Surrogate-model predictions for known or invented materials.

an ML model of a dielectric-dependent hybrid + spin-orbit coupling predicts that the KTaO3/SrHfxTi1−xO3 (x = 0.25) heterojunction on a (001) KNbO3 substrate (remark: this method failed a lab check) has a ΔEv (KTaO3 relative to SrHf0.25Ti0.75O3) of -0.20 eV.
ML-r²SCAN+rVV10 predicts that SiO(SO3) in Pnma (remark: without LO-TO splitting) has a maximum zone-center phonon frequency (no LO-TO splitting) of 1292 cm^-1.
ML-DFT (r2SCAN) predicts that a (001) slab of YScB12 (yttrium scandium boride) in P4/mmm, tetragonal has an E_vac − EF of 3.95 eV.
ML-HSE06 + spin-orbit coupling gives In0.0625Al0.9375N/Al0.5625Ga0.4375N on GaN(0001) (remark: this method failed a lab check) a ΔEv (In0.0625Al0.9375N relative to Al0.5625Ga0.4375N) of -0.19 eV.
ML-DFT (r2SCAN) predicts that Hf8HgZn2C6Bi in Pmm2, orthorhombic has an E_f of -0.78 eV atom⁻¹.
ML-DFT (r2SCAN) predicts that the Ni–Mn exchange defect in Mg-Mn-Al-Ni compound MgMnAlNi2 in C222, orthorhombic (charge: 0) has a formation energy of a close antisite pair of 0.10 eV.
ML-r²SCAN+rVV10 with HSE06 band edges predicts that I41md TaAs(001) on Fd-3m Si(100) (remark: this method failed a lab check) has an n-type barrier height of 0.56 eV.
ML-r²SCAN+U predicts that MnCO3 in P63/m, hexagonal (remark: without LO-TO splitting) has a maximum zone-center phonon frequency (no LO-TO splitting) of 1495 cm^-1.
ML-r²SCAN+rVV10 predicts that SrLaSb4 (strontium lanthanum antimonide) in Cmmm, orthorhombic has a bulk modulus K of 49.3 GPa.
ML-hybrid DFT (HSE06) gives RbPbF3 (rubidium lead fluoride) in Pm-3m, cubic a high-frequency dielectric constant ε∞ of 2.62.
ML-r²SCAN+U gives AlSiO3 in Pmma, orthorhombic an E_f of -2.95 eV atom⁻¹.
ML-HSE06 + spin-orbit coupling gives the InxGa1−xAs (x = 0.25)/In0.1875Al0.75Ga0.0625As heterojunction on a (110) In0.5625Al0.4375As substrate (remark: this method failed a lab check) a ΔEv (In0.25Ga0.75As relative to In0.1875Al0.75Ga0.0625As) of 0.38 eV.
ML-r²SCAN+rVV10 gives the cubic ZrO2(110)/FeNi3(111) interface (remark: this method failed a lab check) a work of separation W_sep of 1.94 J/m^2.
ML-DFT (r2SCAN) gives the (10-10) surface of LaScNiP2 in P63mc an E_vac − EF of 3.64 eV.
ML-DFT (r2SCAN) predicts that amorphous Zn44Sn37Ge12In7 oxide (remark: a learned potential made the glass) has a static k value of 13.9.
ML-DFT (r2SCAN) gives As16O41 in Pca21, orthorhombic a hole effective mass of 11.0 m_0.